Estimates, from a fitted model

# ML-estimated enthalpy of formation [eV atom⁻¹]; ML-estimated linear thermal expansion coefficient [10⁻⁶/K]; ML-estimated Debye characteristic temperature [kelvin]
Cl$_{10}$GdHfNaRb$_2$: -2.35 26.1 180
cubic TeAg$_2$Cl$_6$ (Fm$\bar{3}$m): -0.66 29.5 149
Na$_3$IrO$_3$Br: -1.50 24.6 254
RuBi: 0.17 10.6 200
cesium tetrabromopalladate(II) (Cs$_2$PdBr$_4$): -1.44 41.1 110
RbHgBr$_3$: -1.19 31.5 127
Ti5H3: -0.32 10.3 498
Ni3As2: -0.31 14.2 324